amorphous 89SiO₂·4.7Ga₂O₃·6.3ZnO by ML-DFT-r2SCAN (remark: a learned potential made the glass) => static dielectric constant 4.41
silicon hafnium magnesium oxynitride glass (Hf/(Si+Hf+Mg) = 0.14, Mg/(Si+Hf+Mg) = 0.03, N/(N+O) = 0.44) by ML-DFT-r2SCAN (remark: a learned potential made the glass) => static dielectric constant 7.8
a-Si₀.₅₉Ti₀.₄₁O₀.₈N₀.₈ by ML-DFT-r2SCAN (remark: a learned potential made the glass) => static dielectric constant 13.6
amorphous 52.8SiO₂·43.5TiO₂·3.6Li₂O by ML-DFT-r2SCAN (remark: a learned potential made the glass) => static dielectric constant 9.0
amorphous Si81Ba19 oxynitride with 66% N by ML-DFT-r2SCAN (remark: a learned potential made the glass) => static dielectric constant 9.4
a-Sb₅₄Te₉Se₃₇ by ML-DFT-r2SCAN (remark: a learned potential made the glass) => static dielectric constant 38.1
a-Te₅₅Se₄₅ by ML-DFT-r2SCAN (remark: a learned potential made the glass) => static dielectric constant 26.4
amorphous Ti89Zn11 oxide by ML-DFT-r2SCAN (remark: a learned potential made the glass) => static dielectric constant 30.8
amorphous 59Na₂O·41Bi₂O₃ by ML-DFT-r2SCAN (remark: a learned potential made the glass) => static dielectric constant 14.6
amorphous Ge82H10N8 at 2.137 g/cm³ by ML-DFT-r2SCAN (remark: a learned potential made the glass) => static dielectric constant 20.6
amorphous 58ZrO₂·13.6Ta₂O₅·28.4HfO₂ by ML-DFT-r2SCAN (remark: a learned potential made the glass) => static dielectric constant 21.5
amorphous Al76Si14B10 oxynitride with 5% N by ML-DFT-r2SCAN (remark: a learned potential made the glass) => static dielectric constant 7.50